largely disordered Ca3Sc on amorphous ZrO2 by ML-DFT-r2SCAN (remark: a learned potential made the glass; this method failed a lab check) -> eWF 3.48 eV
Mg3Ag on amorphous HfO2 by ML-DFT-r2SCAN (remark: a learned potential made the glass; this method failed a lab check) -> eWF 3.29 eV
PbPd/amorphous Al2O3 by ML-DFT-r2SCAN (remark: a learned potential made the glass; this method failed a lab check) -> eWF 4.18 eV
YTc/amorphous Al2O3 by ML-DFT-r2SCAN (remark: a learned potential made the glass; this method failed a lab check) -> eWF 3.36 eV
crystalline TaWN2 on amorphous Al2O3 by ML-DFT-r2SCAN (remark: a learned potential made the glass; this method failed a lab check) -> eWF 4.83 eV
crystalline TaZrN2/amorphous Al2O3 by ML-DFT-r2SCAN (remark: a learned potential made the glass; this method failed a lab check) -> eWF 4.53 eV
CrTl/amorphous Al2O3 by ML-DFT-r2SCAN (remark: a learned potential made the glass; this method failed a lab check) -> eWF 3.99 eV
largely disordered Cu/amorphous ZrO2 by ML-DFT-r2SCAN (remark: a learned potential made the glass; this method failed a lab check) -> eWF 4.09 eV